# Machine-learning estimates for possibly hypothetical materials

ML-r2SCAN run on Ba17Ga6Ni2Bi3As4 (Pmmn) finished: energy of formation = -0.88 eV/atom